Neural-network predictions for materials that may not exist

ML-hybrid DFT (HSE06) run on hexagonal perovskite Ba5Nb4O15 finished: estimated VBM–CBM gap = 4.16 eV
ML-r²SCAN+rVV10 run on 87GeO2·8HfO2·5SiO2 glass (remark: a learned potential made the glass) finished: density (d) = 3.94 g/cc
ML-HSE06 + SOC run on Ga0.8125In0.1875Sb–In0.375Al0.625As0.6875Sb0.3125 heterointerface on GaAs(001) (remark: this method failed a lab check) finished: CBO (In0.375Al0.625As0.6875Sb0.3125 relative to In0.1875Ga0.8125Sb) = 0.10 eV
ML-r²SCAN+rVV10 run on Ga9In3As30Se58 glass (remark: a learned potential made the glass) finished: energy of formation from the elements = -0.18 eV per atom
ML-DFT (r2SCAN) run on Na3LiRaH6 (space group No. 166) finished: effective mass of a hole (m*_h) = 1.23 m₀
ML-HSE06 + SOC run on Ga0.1875In0.8125As–Al0.125In0.875P heterointerface on InP(001) (remark: this method failed a lab check) finished: VBO (In0.8125Ga0.1875As relative to In0.875Al0.125P) = 0.56 eV
ML-DFT (r2SCAN) run on MoV on amorphous Al2O3 (remark: a learned potential made the glass) finished: unrelaxed work of adhesion = 2.54 J/m²
ML-hybrid DFT (HSE06) run on La2Mn2O5 (space group P42/m), F on O's site (remark: further charges may be stable) finished: (0/1+) defect level above the top of the valence band = 2.79 eV
ML-r²SCAN with HSE06 band edges run on CaMgGe2O6 (space group C2/c), Li on Ca's site, in the growth that favours it most (remark: further charges may be stable) finished: defect formation energy at mid-gap = 0.70 eV
ML-HSE06 + SOC run on Sn0.0625Si0.9375–Si0.09375Ge0.84375Sn0.0625 heterointerface on Si(110) (remark: this method failed a lab check) finished: VBO (Si0.9375Sn0.0625 relative to Si0.09375Ge0.84375Sn0.0625) = -0.84 eV
ML-DFT (r2SCAN) run on Pu(NO2)3 (space group No. 160), (0001) surface finished: ionisation energy = 5.23 eV
ML-hybrid DFT (HSE06) run on CuSiO3 (space group No. 8) finished: estimated VBM–CBM gap = 3.96 eV